Approximate values from a learned model for materials that may not exist

With ML-r²SCAN+rVV10, we obtain for the BaSb2F12 homobilayer (remark: this method failed a lab check) a work of separation of 0.28 J/m².

With ML-r²SCAN+rVV10, we obtain for the CrAsS4 homobilayer (remark: this method failed a lab check) a work of separation of 0.26 J/m².

Calculations on the TaOsSe4 homobilayer with ML-r²SCAN+rVV10 (remark: this method failed a lab check) yield a work of separation of 0.36 J/m².

With ML-r²SCAN+rVV10, we obtain for the CsHg5Cl11 homobilayer (remark: this method failed a lab check) a work of separation of 0.38 J/m².

With ML-r²SCAN+rVV10, we obtain for bilayer PbO (remark: this method failed a lab check) a work of separation of 0.35 J/m².

Calculations on bilayer RhNiSe4 with ML-r²SCAN+rVV10 (remark: this method failed a lab check) yield a work of separation of 0.67 J/m².

With ML-r²SCAN+rVV10, we obtain for the FeTe homobilayer (remark: this method failed a lab check) a work of separation of 0.32 J/m².

Calculations on the NaInI4O12 homobilayer with ML-r²SCAN+rVV10 (remark: this method failed a lab check) yield a work of separation of 0.76 J/m².

Calculations on bilayer BiOI with ML-r²SCAN+rVV10 (remark: this method failed a lab check) yield a work of separation of 0.27 J/m².

With ML-r²SCAN+rVV10, we obtain for the LuPS4 homobilayer (remark: this method failed a lab check) a work of separation of 0.23 J/m².

Calculations on the CdTiSe3 homobilayer with ML-r²SCAN+rVV10 (remark: this method failed a lab check) yield a work of separation of 0.32 J/m².

Calculations on the AgSnPO3Cl(OH) homobilayer with ML-r²SCAN+rVV10 (remark: this method failed a lab check) yield a work of separation of 0.48 J/m².